Surrogate-model predictions

Formula; Space group; System; Functional; Result
Si; -; cobalt-nitrogen pair (Co_i–N_i); ML-HSE06 hybrid DFT; binding energy (energy released on pairing) for neutral defects 1.79 eV
quartz (SiO2); P3221, #154; rhenium-rhenium pair (Re_Si–Re_Si); ML-estimated HSE06 hybrid DFT; binding energy (energy released on pairing) for (Re_Si–Re_Si)[−] from Re_Si[−] + Re_Si[0] 1.59 eV
monoclinic HfO2; P21/c, #14; rhenium-vacancy pair (Re_Hf–V_O); ML-predicted HSE06 hybrid DFT; binding energy (energy released on pairing) for Fermi level at the host's own trapped hole's level -1.35 eV
anatase TiO2; I41/amd, #141; sulfur-vacancy pair (S_O–V_Ti); ML-estimated HSE06 hybrid DFT; binding energy (energy released on pairing) for (S_O–V_Ti)[2+] from S_O[6+] + V_Ti[4−] 4.98 eV
AlN; -; arsenic-beryllium pair (As_N–Be_Al); ML-HSE06 hybrid DFT; binding energy (energy released on pairing) for (As_N–Be_Al)[4+] from As_N[3+] + Be_Al[0] + h⁺ 3.08 eV
bixbyite In2O3; Ia-3, #206; tantalum-oxygen pair (Ta_In–O_i); ML-estimated HSE06 hybrid DFT; binding energy (energy released on pairing) for (Ta_In–O_i)[2+] from Ta_In[2+] + O_i[0] 0.62 eV
Ge; -; beryllium-oxygen pair (Be_Ge–O_i); ML-HSE06 hybrid DFT; binding energy (energy released on pairing) for neutral defects 0.5 eV
ordered Hf0.5Zr0.5O2; Pc, #7; boron-vacancy pair (B_Hf–V_Hf), an ordered alloy; ML-predicted HSE06 hybrid DFT; binding energy (energy released on pairing) for (B_Hf–V_Hf)[5−] from B_Hf[−] + V_Hf[4−] 0.41 eV
GaN; -; vacancy-sodium pair (V_Ga–Na_i); surrogate HSE06 hybrid DFT; binding energy (energy released on pairing) for (V_Ga–Na_i)[2−] from V_Ga[3−] + Na_i[+] 3.18 eV
GaAs; -; lanthanum-fluorine pair (La_Ga–F_i); estimated HSE06 hybrid DFT; binding energy (energy released on pairing) for neutral defects 0.46 eV
4H-SiC; -; gallium-nitrogen pair (Ga_Si–N_Si); surrogate HSE06 hybrid DFT; binding energy (energy released on pairing) for (Ga_Si–N_Si)[−] from Ga_Si[−] + N_Si[0] 0.22 eV
m-ZrO2; -; tantalum-tantalum pair (Ta_Zr–Ta_Zr); ML-predicted HSE06 hybrid DFT; binding energy (energy released on pairing) for Fermi energy at mid-gap -0.11 eV